Estimates, from a fitted model

compound | ML-estimated static dielectric constant
F4Mn: 5.5
Sr3NdTa3O12: 28.1
ZnBiO3: 28.4
S9N6O7: 5.1
GeHfO6Si: 11.6
Na2BePb2O6: 12.0
CrCuS4: 14.2
Ba0.5Sr0.5PO2.93: 8.5
Hf3Sn0.97Ge0.03O8: 18.5
NaBrO2 (Imm2): 6.3
La0.34Ca0.66MnO3: 30.9
Bi0.41Y0.59VO4: 22.5
Ca0.7Pr0.3MnO3: 27.1
Ba0.9Sr0.1O (Fm-3m): 46.1
Ba2Ca2Sb2O: 22.0
Ho6Mn7Co3Ge2O26: 15.5
HfMgO3: 16.1
Bi(AlO2)3: 12.5
SrZr(WO3)3: 19.7
CsBa2Ta3O10: 45.4
K2BeSnS4: 8.3
K2HgS2: 7.8
LaN5Sr6: 22.8
Sm2Ge2O7: 12.3
Cd4Ta2O9: 15.8
Ba2InNbY0.0072La0.0288O6.054: 30.1
LiClO3: 5.7
HfMnTe2O8: 16.1
Se0.85S0.15: 10.0
Ba3Sc6Ge2Se16: 16.8
KLiLaIO5 (No. 129): 12.8
Sm2Se2W2O13: 13.6